Within ML-HSE06, beryllium incorporated on the boron sublattice (Be_B) in trigonal B2 Bi1 F1 O4 [P3_2] (remark: further charges may be stable) is found to have a trap level Et − Ev (0/−) of 0.8 eV.
Within ML-HSE06 with spin–orbit coupling, a Mg0.125Cd0.875Te/Cd0.75Zn0.25Te heterostructure on CdTe(110) (remark: this method failed a lab check) is found to have a valence band step from the second layer to the first layer of -0.1 eV.
orthorhombic Al1 O4 Re1 [Cmmm] was studied in ML-r2SCAN, quasi-harmonic to first order, where its average linear CTE at 300 K (r2SCAN) equals 4 10⁻⁶/K.
two-layer WFeCl5 was studied in ML-r2SCAN+rVV10 (remark: this method failed a lab check), where its ideal work of separation equals 0.21 J/m2.
Within ML-r2SCAN+rVV10, bilayer NaNH3Cl (remark: this method failed a lab check) is found to have an ideal work of separation of 0.36 J/m2.
orthorhombic Au4 Ge4 Sr3 [Immm] was studied in ML-r2SCAN, where its formation energy per atom equals -0.6 eV atom⁻¹.
amorphous NbHfZrOx (Nb:Hf:Zr = 69:23:8) was studied in ML-r2SCAN+rVV10 (remark: a learned potential made the glass), where its energy of formation ΔEf equals -3.1 eV atom⁻¹.
Within ML-r2SCAN, an isolated Ga solute atom in cubic Fe [Im-3m] is found to have a heat of solution with respect to the pure elemental solute of -0.4 eV.
two-layer Ta3Cl8 was studied in ML-r2SCAN+rVV10 (remark: this method failed a lab check), where its ideal work of separation equals 0.23 J/m2.
La4Zn2O [I-43m] was studied in ML-r2SCAN+rVV10, where its formation energy per atom equals -1.0 eV atom⁻¹.
rhombohedral Al1 Ge1 Te1 [R-3m] was studied in ML-r2SCAN+D4, where its lattice contribution to the thermal conductivity at 300 K (directional average, single isotope per element, r2SCAN + BTE) equals 20 W m⁻¹ K⁻¹.
Oxygen diffusion via vacancies in hexagonal Al2 In1 O6 Y1 [P6_3/mmc] (ion charge: -2, path: the easiest) was studied in ML-HSE06 on a learned potential's paths, where its migration energy equals 1.2 eV.